Al22O40Zn7 (P1) by ML-DFT-r2SCAN → spacing of the two lowest CBs 1.2 eV
RbAuI2Br (I4/mmm) by ML-r2SCAN+rVV10 → density ρ 5.6 g cm⁻³
SrMnTeO6 (P-31c) by ML-DFT-r2SCAN → zero-point energy 73 meV per atom
BaNb2O6 (P63/m) by ML-DFT-r2SCAN → ΔE(VB1–VB2) 0.01 eV